Estimated by a model fitted to DFT

tetragonal CuAl2(110)/monoclinic As2Se3(010) junction by surrogate r2SCAN+rVV10 (remark: this method failed a lab check: work of separation) -> work of separation 0.9 J/m²
tetragonal Nb5Si3(101)/cubic TiC(100) junction by surrogate r2SCAN+rVV10 -> work of separation 2.8 J/m²
Pm-3m VRh3(110) on Pm-3m K3OI(100) by surrogate r2SCAN+rVV10 (remark: this method failed a lab check: work of separation) -> work of separation 2.1 J/m²
β-CdUO4(010)/trigonal CaMg2N2(10-11) junction by surrogate r2SCAN+rVV10 -> work of separation 1 J/m²